Calculated results with some random noise added

The Ti-Y pair (Ti_Hf–Y_Hf) in hafnon (HfSiO₄) was studied in approximate HSE06, where its (-2/-1) CTL above the VBM equals 4.39 eV.

Within approximate HSE06, the Be-Ge pair (Be_Si–Ge_Si) in 4H-SiC is found to have a complex binding energy (neutral defects, positive = bound) of -0.18 eV.